Estimates, from a fitted model

ML-estimated band gap E_g [electron-volts]
ZnP2Se4: 1.84
HoFe0.63Pb0.37O3: 1.91
BaZr0.97In0.03O2.9: 4.83
Hg6.8As4Pb0.7Cl6: 1.85
AgHo2NbO6: 3.16
Er2Co2MoO9: 1.63
HoBSeO2: 3.38
TiO1.24Se0.76: 0.67
Ba5Hf4O13: 5.11
Ca3Si0.6Sn0.4O [#62]: 0.74
Sb1.84Bi0.16S3: 1.53
CeAlO1.2N0.8Br2: 3.14
Sr5Sn2P6: 1.00
PrFeBi2PdO7: 1.34
Ba0.9Er2P4S16Pt2.1: 1.96
EuNi2Ge4S6: 1.14
LiSbO0.04S1.96: 1.44
Zn2.57Ca0.43N2: 1.67
LiZnP0.8As0.2: 1.91
RbYbZnS3: 2.59
La4Fe(ScS5)2: 1.17
TiCdO2.8S0.2: 2.87
Zn0.55S0.84Ga0.45Sb0.16: 2.07
Sb0.41InAs0.59: 0.13
K5TeHSe: 2.88
BiSbYO4Cl0.94Br0.06: 2.29
TmFeS3: 0.77
BaNb1.98Ta0.02V2O11: 2.11
Zn0.94Mg0.06S: 3.65
Sm0.8Nd0.2N: 1.27
As0.97Sb0.03I3 [#148]: 2.38
TiZn0.9Ni0.1O3: 3.18